orthorhombic Mo2C(101)/trigonal NiTe2(0001) junction / ML-r2SCAN+rVV10 (remark: this method failed a lab check) / work of separation 2.3 J m⁻²
monoclinic Y2NiMnO6 in P2_1/c / ML-r2SCAN+U (remark: without LO-TO splitting) / highest Γ-point phonon frequency 643 cm^-1
crystalline IrRu on an amorphous Al2O3 substrate, with 4.5 O/nm² at the interface / ML-r2SCAN (remark: a learned potential made the glass) / rigid work of separation 1.4 J m⁻²
V2ZnOsS6O4 in P3, interstitial Ga, in the growth that favours it most / ML-r2SCAN with HSE06 band edges (remark: further charges may be stable) / formation energy (E_F = E_g/2) 2.9 eV
(101) tetragonal FeIn2 surface in I4/mcm / ML-r2SCAN / WF 4.2 eV
interface of NaNbO3 with LaGaO3 (substrate: KSbO3(001)) / an ML model of a dielectric-dependent hybrid + spin-orbit coupling (remark: this method failed a lab check) / conduction band offset of LaGaO3 with respect to NaNbO3 2.2 eV
rhombohedral LaAlO3(11-20)/spinel MgSc2S4(100) junction / ML-r2SCAN+rVV10 (remark: this method failed a lab check) / work of separation 1.6 J m⁻²
triclinic Ba3Np6TiSi2O24 in P-1 / ML-r2SCAN (remark: without LO-TO splitting) / highest Γ-point phonon frequency 955 cm^-1
a-As33Ge6Te61 / an ML model of a learned potential / ρ 5.4 g/cm3
cubic Ba2PaPtO6 in Fm-3m / ML-HSE06 / predicted energy band gap 0.1 eV
monoclinic CrFe3Mo3Pd in Cm / ML-r2SCAN / predicted energy band gap 0.0 eV
a-C0.7H0.24B0.06 (1.950 g/cm3) / ML-r2SCAN+rVV10 (remark: a learned potential made the glass) / elastic modulus (E) 173 GPa